Estimates for ideal, clean interfaces

Task: estimate the ML-r2SCAN+rVV10 result for Fm3̄m LaBi(100) deposited on Pm3̄m CsBr(110) (remark: this method failed a lab check: work of separation).
Answer: ideal work of separation (W_sep) 0.27 J/m²

Task: estimate the ML-r2SCAN+rVV10 result for P6₃/mmc Er(101̄1) deposited on Im3̄m Mo(100).
Answer: ideal work of separation (W_sep) 3.71 J/m²

Q: What does ML-r2SCAN+rVV10 give for R-3m RbNdSe2(0001) on C2/c BiO2(111)?
A: The ideal work of separation (W_sep) is 0.63 J/m².

Task: estimate the ML-r2SCAN+rVV10 result for Pnma Cr3C2(101) on P21212 Pd7Se4(110).
Answer: ideal work of separation (W_sep) 3.26 J/m²

Q: What does ML-r2SCAN+rVV10 give for P3̄m1 Ta₂C(101̄0) deposited on Pa3̄ MgSe₂(100) (remark: this method failed a lab check: work of separation)?
A: The ideal work of separation (W_sep) is 3.42 J/m².

Task: estimate the ML-r2SCAN+rVV10 result for Cmmm Ta5B6(010) on Pmc21 AlGaN2(110) [wurtzite (10-10)] (remark: this method failed a lab check: work of separation).
Answer: ideal work of separation (W_sep) 2.97 J/m²

Q: What does ML-r2SCAN+rVV10 give for Pnma SrCO₃(101) deposited on P3̄1m SrSb₂O₆(101̄2)?
A: The ideal work of separation (W_sep) is 1.14 J/m².

Q: What does ML-r2SCAN+rVV10 give for I4/mmm Pt2Si(100) on R32 Ni3S2(10-11)?
A: The ideal work of separation (W_sep) is 1.84 J/m².

Task: estimate the ML-r2SCAN+rVV10 result for P4/mbm V3B2(201) on P21/m Ta2Se3(10-1).
Answer: ideal work of separation (W_sep) 1.68 J/m²

Task: estimate the ML-r2SCAN+rVV10 result for P6₃/mcm Ti₅Si₃(101̄0) deposited on Fd3̄m LaRu₂(100).
Answer: ideal work of separation (W_sep) 3.99 J/m²

Task: estimate the ML-r2SCAN+rVV10 result for Pm3̄m HoHg(110) deposited on P6₃/mmc Cd(0001).
Answer: ideal work of separation (W_sep) 1.6 J/m²

Task: estimate the ML-r2SCAN+rVV10 result for Im3̄m Cs(110) deposited on I4/mcm Hf₂Si(211).
Answer: ideal work of separation (W_sep) 0.74 J/m²